Surrogate-model predictions

At the estimated r2SCAN+rVV10 level, a film of tetragonal Cu2HgSiTe4(110) on cubic TiCoSb(110) shows an ideal work of separation of 1.48 J m⁻².
According to estimated r2SCAN+rVV10, Cu3Au(111)/Sr2TiO4(001) (remark: this method failed a lab check: a work of adhesion's change between two substrates) has an ideal work of separation of 0.91 J m⁻².
According to estimated r2SCAN+rVV10, a film of cubic PrMg2(110) on cubic Na(110) has an ideal work of separation of 0.91 J m⁻².
At the estimated r2SCAN+rVV10 level, a film of rhombohedral Ti5Al2C3(0001) on rhombohedral MoB2(10-14) shows an ideal work of separation of 4.78 J m⁻².
According to estimated r2SCAN+rVV10, a film of orthorhombic ZrPtGe(100) on cubic YSb(100) has an ideal work of separation of 1.9 J m⁻².
According to estimated r2SCAN+rVV10, Co(0001)/HfSi2(101) (remark: this method has passed no lab check, and failed one on pairs that react) has an ideal work of separation of 3.82 J m⁻².
At the estimated r2SCAN+rVV10 level, Fm-3m ZrC(100) on Fm-3m Pt(110) shows an ideal work of separation of 3.74 J m⁻².
According to estimated r2SCAN+rVV10, a film of cubic PtIn2(110) on cubic HfO2(110) (remark: this method failed a lab check: work of separation) has an ideal work of separation of 0.93 J m⁻².
According to estimated r2SCAN+rVV10, a film of cubic ScB12(110) on tetragonal ZrO2(100) (remark: this method failed a lab check: work of separation) has an ideal work of separation of 2.77 J m⁻².
At the estimated r2SCAN+rVV10 level, a film of tetragonal ZnAl2Te4(100) on orthorhombic CaMnO3(010) shows an ideal work of separation of 0.61 J m⁻².
At the estimated r2SCAN+rVV10 level, a film of cubic Nb3Pt(110) on cubic TmNiSb(110) (remark: this method failed a lab check: work of separation) shows an ideal work of separation of 3.17 J m⁻².
According to estimated r2SCAN+rVV10, Im-3m Mo(100) on P-3m1 Ba5Nb4O15(0001) (remark: this method failed a lab check: work of separation) has an ideal work of separation of 1.35 J m⁻².
According to estimated r2SCAN+rVV10, a film of orthorhombic PtF4(010) on tetragonal PbClF(001) has an ideal work of separation of 0.27 J m⁻².
At the estimated r2SCAN+rVV10 level, a film of hexagonal NbN(10-10) on orthorhombic Rb2PtS2(011) (remark: this method failed a lab check: work of separation) shows an ideal work of separation of 0.55 J m⁻².
According to estimated r2SCAN+rVV10, a film of triclinic HfZrO4(001) [baddeleyite (001)] on tetragonal CaWO4(001) has an ideal work of separation of 2.36 J m⁻².
According to estimated r2SCAN+rVV10, a film of cubic SrTl(100) on orthorhombic Ni2Ge(100) has an ideal work of separation of 2.02 J m⁻².
According to estimated r2SCAN+rVV10, Im-3m Cs(100) on Pm-3m LaMg(100) has an ideal work of separation of 0.42 J m⁻².
At the estimated r2SCAN+rVV10 level, R-3m KLuS2(10-14) on I-42m Cu2CdSiTe4(110) shows an ideal work of separation of 0.5 J m⁻².
At the estimated r2SCAN+rVV10 level, a film of hexagonal AlTi4N3(0001) on cubic PtP2(100) (remark: this method failed a lab check: work of separation) shows an ideal work of separation of 4.5 J m⁻².
According to estimated r2SCAN+rVV10, P6/mmm CoSn(0001) on Pnma MgB4(001) (remark: this method failed a lab check: work of separation) has an ideal work of separation of 3.61 J m⁻².
At the estimated r2SCAN+rVV10 level, a film of cubic Pd(110) on trigonal Ta2C(01-11) shows an ideal work of separation of 4.42 J m⁻².
According to estimated r2SCAN+rVV10, a film of cubic PaN(111) on orthorhombic Cu2GeTe3(101) has an ideal work of separation of 2.6 J m⁻².
At the estimated r2SCAN+rVV10 level, Au(111)/Ca-terminated CaTiO3(010) (remark: this method failed a lab check: a work of adhesion's change between two substrates) shows an ideal work of separation of 0.89 J m⁻².
According to estimated r2SCAN+rVV10, a film of rhombohedral AgScO2(0001) on cubic ZnS(100) has an ideal work of separation of 1.99 J m⁻².
According to estimated r2SCAN+rVV10, a film of hexagonal MoC(11-20) on orthorhombic AlInN2(010) [wurtzite (10-10)] (remark: this method failed a lab check: work of separation) has an ideal work of separation of 2.21 J m⁻².
At the estimated r2SCAN+rVV10 level, a film of cubic LiGa(111) on orthorhombic HfGe2(010) shows an ideal work of separation of 1.43 J m⁻².
According to estimated r2SCAN+rVV10, a film of tetragonal Bi2OS2(001) on tetragonal ZnIn2Se4(100) has an ideal work of separation of 0.25 J m⁻².
According to estimated r2SCAN+rVV10, CuAu(101)/TiAl-terminated Ti3AlC(001) (remark: this method has passed no lab check, and failed one on pairs that react) has an ideal work of separation of 2.97 J m⁻².
According to estimated r2SCAN+rVV10, a film of rhombohedral PtCoO2(01-12) on cubic ZnSe(110) (remark: this method failed a lab check: work of separation) has an ideal work of separation of 0.67 J m⁻².
According to estimated r2SCAN+rVV10, a film of trigonal BiPO4(10-10) on monoclinic LaVO4(001) has an ideal work of separation of 1.14 J m⁻².
At the estimated r2SCAN+rVV10 level, a film of rhombohedral MgPdF6(0001) on hexagonal MoS2(0001) shows an ideal work of separation of 0.42 J m⁻².
At the estimated r2SCAN+rVV10 level, Fd-3m Pd13Te3(100) on P4/mmm TiAl(001) shows an ideal work of separation of 4.71 J m⁻².